The (001) surface of FrIr2V2 (I4/mmm) was studied in ML-r2SCAN+rVV10, where its workfunction equals 1.78 eV.
Within ML-DFT (r2SCAN), the (10$\bar{2}$) surface of Al2 B4 Co5 Ru5 Ti4 (#11) is found to have a DFT-r2SCAN adsorption energy of atomic hydrogen of -0.99 eV.
a W$_3$N electrode on a-HfO$_2$, with 2 interfacial O atoms per nm² was studied in ML-DFT (r2SCAN) (remark: a learned potential made the glass; this method failed a lab check), where its effective gate work function φ$_m$,eff equals 4.21 eV.
Ir3 S8 Sc4 Ta9 (#123) was studied in ML-DFT (r2SCAN), where its estimated band gap equals 0.00 eV.
Within ML-DFT (r2SCAN), Ga14 Pd1 Sn2 (#127) is found to have a formation enthalpy of 0.06 eV per atom.
TiN(001) on NiSi(011) (MnP structure) was studied in ML-r2SCAN+rVV10 (remark: this method failed a lab check), where its ideal work of separation (W$_{sep}$) equals 1.67 J/m².
Within ML-hybrid DFT (HSE06), Mo1 Nb2 Se2 Sr2 Te2 (#156) is found to have an estimated band gap of 0.33 eV.
Within ML-DFT (r2SCAN), a neutral Y vacancy in Y2Mn4Zn3C3 (C2/c) (Y-rich) is found to have a ΔE$_f$ of 3.85 eV.